Surrogate-model predictions

According to ML-estimated HSE06, the Fe interstitial as a nearest neighbour of the F_Te substitutional defect in zinc-blende ZnTe (remark: shallow levels aren't counted) has an energy of the +1/-1 transition above the valence band top of 1.5 eV.
At the ML-HSE06 level, the nearest-neighbour configuration of the Fe-on-Al substitution and substitutional P on the Al site in rhombohedral perovskite LaAlO3 (remark: shallow levels aren't counted) shows a thermodynamic charge transition level (+3/+2) from the valence band of 0.59 eV.
At the ML-estimated r2SCAN level, I in interstitial configuration in the +1 charge state in quartz-type GeO2 shows a long-range migration barrier of 0.86 eV.
According to estimated HSE06, La on Ga's site next to Sb on Ga's site in monoclinic Ga2O3 has a Fermi-level-dependent binding energy at the conduction band's bottom of 0.14 eV.